Compound & Symmetry & Method & Remark & Result \\
\hline
Ga₂Sc₂Ti & Immm, #71 & ML-r2SCAN meta-GGA & - & bare plasma frequency ωpl 2.25 eV \\
CoGeLi₄O₆ & C2, #5 & ML-r2SCAN+U & - & effective mass (holes) 3.05 mₑ \\
CaSn8Cd23S32 & P-42m & ML-HSEsol & - & formation energy from the elements -0.66 eV atom⁻¹ \\
Si0.1875Ge0.8125/Si0.5Ge0.5 on Si0.75Ge0.25(001) & - & ML-HSE06 with spin–orbit coupling & this method failed a lab check & valence-band offset (Si₀.₁₈₇₅Ge₀.₈₁₂₅ minus Si₀.₅Ge₀.₅) 0.34 eV \\